Machine-learning estimates, not calculations

α-Al2O3 in R-3c, complex of Mg in place of one Al atom and a K_i interstitial by surrogate HSE06 → binding energy (positive if they attract) (Mg_Al(-1) + K_i(-1) → Mg_Al–K_i(-2)) 0.04 eV
3C-SiC, Mo substituting Si and migrating via a Si vacancy carrying total charge +3 by ML-estimated r2SCAN → kinetic barrier to long-range diffusion 5.6 eV
bixbyite In2O3 in Ia-3, complex of a Ga_In substitution and Sr replacing an In atom by ML-estimated HSE06 → energy lowering upon pairing, Ga_In(0) + Sr_In(+1) → Ga_In–Sr_In(+1) 0.57 eV
GeO2 in P42/mnm, Sr migration by the vacancy mechanism, rutile, on Ge's site, paired with a vacancy of Ge, charge -6 by ML-predicted r2SCAN → migration enthalpy 2.6 eV
wurtzite GaN, Lu substituting for Ga next to the As-on-N substitution by ML-estimated HSE06 (remark: shallow levels aren't counted) → location of ε(+2/+1) above the valence band edge 0.11 eV
Hf0.5Zr0.5O2 in hafnia's polar orthorhombic form, with Hf and Zr in alternate (001) planes, Si in place of one O atom paired with Zn in place of one Hf atom by ML-predicted HSE06 → binding energy of the -2 complex 1.37 eV
baddeleyite-type HfO2, nearest-neighbor pair of a vacant hafnium site and substitutional nitrogen on the oxygen sublattice by ML-predicted HSE06 (remark: shallow levels aren't counted) → transition level above valence band (-2/-3) 3.12 eV
α-quartz SiO2 in P3221, nearest-neighbour configuration of the C interstitial and one Fe atom in place of a host Si atom by surrogate HSE06 → binding energy (positive if they attract) (between neutral defects) 3.41 eV
diamond cubic Si in Fd-3m, complex of Co in place of one Si atom and a C interstitial by ML-predicted HSE06 → binding energy with the Fermi level at mid-gap 1.37 eV
wurtzite ZnO, potassium in place of one zinc atom beside chlorine replacing an oxygen atom by ML-predicted HSE06 (remark: shallow levels aren't counted) → +1/0 level relative to the VBM 0 eV
beta-Ga2O3, Zn substituting for Ga in the first coordination shell of one Mo atom in place of a host Ga atom by estimated HSE06 → binding energy (positive if they attract) (between neutral defects) 2.68 eV
baddeleyite (ZrO2), Sr_Zr-C_i complex by estimated HSE06 → complex binding energy, Sr_Zr(-2) + C_i(+1) → Sr_Zr–C_i(-1) 0.89 eV
cubic Sc2O3, Zn on Sc's site next to interstitial H by ML-estimated HSE06 (remark: shallow levels aren't counted) → 0/-2 charge-state transition energy above the VBM 4.2 eV
bulk hexagonal BN, Hf on B's site next to O on N's site by surrogate HSE06 → binding energy of the complex formed via Hf_B(-1) + O_N(-1) → Hf_B–O_N(-2) 2.87 eV
wurtzite AlN, yttrium replacing an aluminum atom beside tin substituting for aluminum by ML-HSE06 → neutral binding energy 0.18 eV
zinc-blende GaAs, Cd substituting for Ga as a nearest neighbour of one W atom in place of a host Ga atom by ML-predicted HSE06 → E_B (neutral) 1.37 eV
fluorite CeO2, C_O-Li_Ce pair by ML-HSE06 → charge-conserving binding energy for C_O(+6) + Li_Ce(-1) → C_O–Li_Ce(+5) 3.12 eV
anatase (TiO2), interstitial Ni beside Be substituting for Ti by surrogate HSE06 → charge-conserving binding energy for Be_Ti(-2) + Ni_i(+2) → Be_Ti–Ni_i(0) 1.22 eV